Rough figures, taken from calculations and perturbed at random.

With exchange and correlation described by approximate hybrid DFT (HSE06), the binding energy E_b (neutral pair from neutral constituents, positive = bound) for Zn on Sn's site next to interstitial H in rutile SnO2 (P42/mnm) is 2.79 eV.
Checked the approximate PBE0 binding energy E_b (In_Sn′ + Nb_Sn• -> (In_Sn-Nb_Sn)×, positive = bound) for a pair made of a niobium substitutional on tin and an indium substitutional on tin in rutile stannic oxide (P4₂/mnm) and got about 0.68 eV.
Checked the approximate DFT (r2SCAN) highest solute-jump saddle-point energy E_sp for V_N-mediated P_N diffusion in rock-salt titanium mononitride (Fm3̄m) and got 3.4 eV.
For reference, the approximate hybrid DFT (HSE06) binding energy E_b (neutral pair from neutral constituents, positive = bound) for a vacancy of N next to a vacancy of Si in beta-Si3N4 (P63/m) (remark: v_Si can rearrange into a lower defect) is about 5.04 eV.
Based on approximate DFT (r2SCAN), the conduction-band offset (Ge minus Si) for the interface of germanium grown on (111) silicon is estimated at 0.23 eV.
The three-dimensional migration energy obtained with approximate hybrid DFT (HSE06) for V_B-mediated Mg_B diffusion in zinc-blende boron arsenide (F4̄3m, q = -4) (remark: The guest and the vacancy have formal charges of one sign, so they may repel, and be kept together only by the definition; The r2SCAN search in 216 sites also met a path whose top is at only about 3.3 eV; The program warned of excitonic_instability at the lowest form or on the highest hop, so an electronic state may not be the lowest; At the highest saddle the closed shell isn't the lowest electronic state; In r2SCAN a state with 2 unpaired electrons is lower at the lowest form or the saddle, and no path was calculated in it) is about 3.6 eV.
If approximate r2SCAN+rVV10 with HSE06 band edges is used for tetragonal SnO(001) grown on hexagonal GaN(112̄0), the resulting conduction-band offset (film minus the substrate) is about -1.4 eV.
With exchange and correlation described by approximate DFT (r2SCAN), the minimum computed energy of the pair at 3.08 Å relative to the pair at its shortest separation (total charge +2) for a pair made of a zirconium substitutional on aluminum and a sulfur substitutional on nitrogen in 2H-aluminum nitride is about -0.72 eV.
In this work, the binding energy E_b (Hf_Si× + Oᵢ• + h⁺ -> (Hf_Si-Oᵢ)••, positive = bound) for a pair made of the oxygen self-interstitial and a hafnium substitutional on silicon in α-quartz silicon dioxide (P3₂21) at the approximate hybrid DFT (HSE06) level is about 2.15 eV.
Density functional theory with approximate r2SCAN+rVV10 with HSE06 band edges puts the conduction-band offset (film minus the substrate) for tetragonal SrMoO₄(001) grown on tetragonal Sr₃Ti₂O₇(001) at about -0.4 eV.
System: a pair made of the nitrogen self-interstitial and a boron substitutional on gallium in hexagonal gallium(III) nitride; functional: approximate DFT (r2SCAN); binding energy E_b (B_Ga• + Nᵢ•• -> (B_Ga-Nᵢ)•••, positive = bound): about 1.73 eV.
Within the approximate DFT (r2SCAN) approximation, the two-dimensional migration barrier ΔE_m in the (0 0 1) plane (upper limit) for arsenic hopping between interstitial positions in ordered crystalline IGZO (P2/m, q = +3) takes the value 1.74 eV.
In the approximate DFT (r2SCAN) description of Hf on Al's site next to a vacancy of Al in wurtzite AlN (P63mc), the transition level ε(+/0) measured from the VBM is about 0.8 eV.
For the binding energy E_b (neutral pair from neutral constituents, positive = bound) of a pair made of a nitrogen substitutional on carbon and a fluorine substitutional on carbon in 4H-silicon carbide, approximate hybrid DFT (HSE06) yields 0.93 eV.
Here the solute-vacancy binding energy (positive when binding is favorable) for V_Ta-mediated Mg_Ta diffusion in bcc tantalum metal (Im3̄m) is given by approximate DFT (r2SCAN) as about 0.22 eV.
Density functional theory with approximate r2SCAN with HSE06 band edges puts the p-type barrier height for a-HfO₂ covered by crystalline HfWN₂, interfacial oxygen 4.5 nm⁻² (remark: a learned potential made the glass; doubtful) at 3.66 eV.
Note on Fe(110)/single-layer WSi₂N₄: rigid work of separation with approximate r2SCAN+rVV10 is about 0.44 J/m².
